Estimated by a model fitted to DFT

Crystal	Symmetry	System	Functional	Remark	Result
BN (boron nitride)	F4̄3m	substitutional scandium on the boron site paired with substitutional tantalum on the boron site	ML-estimated HSE06	shallow levels aren't counted	(+1/0) charge transition level above the VBM 4.04 eV
β-gallium oxide	C2/m	substitutional beryllium on the gallium site paired with substitutional rhenium on the gallium site	surrogate HSE06	-	Eb (positive if bound) for Be_Ga′ + Re_Ga•• → (Be_Ga–Re_Ga)• 0.96 eV
hexagonal lanthanum oxide	-	substitutional arsenic on the oxygen site paired with substitutional tin on the lanthanum site	ML-predicted HSE06	shallow levels aren't counted	(0/-2) charge transition level below the CBM 1.36 eV
bixbyite scandium oxide	-	substitutional beryllium on the scandium site paired with substitutional beryllium on the scandium site	surrogate HSE06	shallow levels aren't counted	(0/-2) charge transition level above the VBM 1.72 eV
bixbyite indium oxide	Ia3̄	substitutional carbon on the indium site paired with substitutional zirconium on the indium site	ML-HSE06	-	Eb (positive if bound) for neutral defects 0.2 eV
AlN (aluminum nitride)	-	oxygen interstitial defect paired with an oxygen interstitial defect	estimated HSE06	-	Eb (positive if bound) for Oᵢ× + Oᵢ× → (Oᵢ–Oᵢ)× 0.89 eV
corundum (alumina)	-	substitutional beryllium on the aluminum site paired with a fluorine interstitial defect	surrogate HSE06	shallow levels aren't counted	(0/-1) charge transition level above the VBM 1.93 eV
MgO (magnesium oxide)	-	substitutional aluminum on the magnesium site paired with a chromium interstitial defect	estimated HSE06	shallow levels aren't counted	(+2/+1) charge transition level above the VBM 4.47 eV